Be-doped Pt at 550 K | ML-r²SCAN | Gibbs energy of GB segregation -0.40 eV
K-doped Pt at 600 K | ML-r²SCAN | Gibbs energy of GB segregation -1.30 eV